Estimates for ideal, clean interfaces

| formula | functional | remark | work of separation [J/m²] |
|---|---|---|---|
| I4/m Nb5Se4(110) on P-3m1 MgBr2(0001) | ML-r2SCAN+rVV10 | this method failed a lab check: work of separation | 0.19 |
| P-3m1 Ti2O(01-11) on P-3m1 CaMg2N2(0001) | ML-r2SCAN+rVV10 | this method failed a lab check: work of separation | 1.19 |
| I-42d CdSnP2(110) on F-43m CdTe(110) | ML-r2SCAN+rVV10 | - | 0.49 |
| I-42d CuInS2(101) on Fddd SrN6(113) | ML-r2SCAN+rVV10 | - | 0.63 |
| Bi(0001) grown on CrB(010) | ML-r2SCAN+rVV10 | - | 1.95 |
| Cmcm YGe(010) on I-42d CdSnAs2(110) | ML-r2SCAN+rVV10 | this method failed a lab check: work of separation | 1.56 |
| hexagonal Co(10-11) grown on Ca2Si(100) | ML-r2SCAN+rVV10 | this method failed a lab check: work of separation | 2.1 |
| Pt2Te3(0001) grown on Nb5N6(0001) | ML-r2SCAN+rVV10 | - | 1.45 |
| Fe(110)/YAlO3(010) interface | ML-r2SCAN+rVV10 | this method failed a lab check: a work of adhesion's change between two substrates | 2.34 |
| ZrRu(110) grown on Hf5Ge3(10-10) | ML-r2SCAN+rVV10 | - | 4.35 |
| P4/nmm PaAs2(001) on Im-3m Mo(100) | ML-r2SCAN+rVV10 | - | 3.13 |
| La2O2S(0001) grown on PbO(100) | ML-r2SCAN+rVV10 | - | 0.4 |
| PtSn2(111) grown on ScAlN2(010) [wurtzite (10-10)] | ML-r2SCAN+rVV10 | this method failed a lab check: work of separation | 1.31 |
| PtS(101) grown on SnTe(100) | ML-r2SCAN+rVV10 | - | 1.04 |
| Se(10-10) grown on KH(110) | ML-r2SCAN+rVV10 | - | 0.77 |
| ZrRu(100) grown on BaMoO3(110) | ML-r2SCAN+rVV10 | - | 2.83 |